Q: What does ML-r2SCAN with hybrid band edges give for the monolayer MoSe$_2$/Sc$_{0.9}$Ca$_{0.1}$O$_{1.45}$ interface (remark: a learned potential made the glass; this method failed a lab check)?
A: The electron barrier is 2.61 eV.